Estimated by a model fitted to DFT

estimated r2SCAN+rVV10 predicts that the α-W (110)/K$_2$PdCl$_6$ (111) interface (remark: this method failed a lab check: work of separation) has a work of separation per unit area of 1.77 J/m².

estimated r2SCAN+rVV10 predicts that an Al (111) coating on Sr-ended SrZrO$_3$ (010) (remark: this method failed a lab check: a work of adhesion's change between two substrates) has an interface separation energy of 1.11 J/m².

estimated r2SCAN+rVV10 predicts that the WSi$_2$ (101)/CaMg$_2$Sb$_2$ (0001) interface (remark: this method failed a lab check: work of separation) has a work of separation per unit area of 1.39 J/m².

estimated r2SCAN+rVV10 predicts that the TaN (10$\bar{1}$0) [P$\bar{6}$2m]/PdHg (101) interface has a work of separation per unit area of 2.82 J/m².

estimated r2SCAN+rVV10 predicts that the Te (10$\bar{1}$0)/ZnGa$_2$O$_4$ (100) interface has a work of separation per unit area of 0.45 J/m².

estimated r2SCAN+rVV10 predicts that the Cu$_2$ZnGeSe$_4$ (101)/wurtzite CuI (11$\bar{2}$0) interface has a work of separation per unit area of 0.41 J/m².

estimated r2SCAN+rVV10 gives the LaZn (110)/ZrNi$_3$ (0001) interface a work of separation per unit area of 2.95 J/m².

estimated r2SCAN+rVV10 gives the TbHg (111)/B$_6$P (01$\bar{1}$2) interface (remark: this method failed a lab check: work of separation) a work of separation per unit area of 3.02 J/m².

estimated r2SCAN+rVV10 gives the ZrAl$_3$ (001)/cubic CdS (100) interface (remark: this method failed a lab check: work of separation) a work of separation per unit area of 1.44 J/m².

estimated r2SCAN+rVV10 gives the Zr (10$\bar{1}$0)/ZrS (001) interface a work of separation per unit area of 2.19 J/m².

estimated r2SCAN+rVV10 gives the ZrTe$_3$ (10$\bar{1}$)/YMg (100) interface a work of separation per unit area of 3.09 J/m².

estimated r2SCAN+rVV10 gives a CuAu (101) coating on TaN-ended ε-TaN-structured TaN (0001) (remark: this method has passed no lab check, and failed one on pairs that react) an interface separation energy of 1.94 J/m².

estimated r2SCAN+rVV10 gives the TbMg (110)/Ba$_2$NF (0001) interface (remark: this method failed a lab check: work of separation) a work of separation per unit area of 1.15 J/m².

estimated r2SCAN+rVV10 predicts that the Ti$_2$O (01$\bar{1}$1)/Cu$_2$HgSiTe$_4$ (110) interface (remark: this method failed a lab check: work of separation) has a work of separation per unit area of 1.94 J/m².

estimated r2SCAN+rVV10 gives I4/mcm Ta2Si(112) on R-3c GaF3(0001) (remark: this method failed a lab check: work of separation) a work of separation per unit area of 3.02 J/m².

estimated r2SCAN+rVV10 predicts that the Yb (110)/tetragonal MoO$_2$ (001) interface has a work of separation per unit area of 2.09 J/m².

estimated r2SCAN+rVV10 gives the LaRh (010)/Ru$_5$Si$_3$ (100) interface a work of separation per unit area of 2.93 J/m².

estimated r2SCAN+rVV10 predicts that P6/mmm FeSn(10-10) on P-4m2 AlGaAs2(100) [zincblende (110)] (remark: this method failed a lab check: work of separation) has a work of separation per unit area of 1.18 J/m².

estimated r2SCAN+rVV10 predicts that P-3m1 CaZn2P2(0001) on Pmn21 Ag3PSe4(010) has a work of separation per unit area of 0.77 J/m².

estimated r2SCAN+rVV10 predicts that the PtTe (0001)/Nb$_3$Pt (110) interface has a work of separation per unit area of 2.33 J/m².

estimated r2SCAN+rVV10 gives the Nd$_2$O$_2$Se (01$\bar{1}$1)/TlCl (100) interface a work of separation per unit area of 0.32 J/m².

estimated r2SCAN+rVV10 predicts that the TiGa$_3$ (112)/BiO$_2$ (100) interface (remark: this method failed a lab check: work of separation) has a work of separation per unit area of 2.14 J/m².

estimated r2SCAN+rVV10 predicts that the CaMg$_2$Bi$_2$ (10$\bar{1}$1)/TiO$_2$ (100) [P4$_2$/mnm] interface has a work of separation per unit area of 0.84 J/m².

estimated r2SCAN+rVV10 gives P63/mmc NbSe2(0001) on P42/ncm AuI(001) (remark: this method failed a lab check: work of separation) a work of separation per unit area of 0.27 J/m².